Machine-learning estimates, not calculations

{"compound": "3C-carborundum", "system": "V_C-mediated Ca_C diffusion, charge state +2", "method": "ML-estimated hybrid DFT (HSE06)", "migration barrier [eV]": 5.49}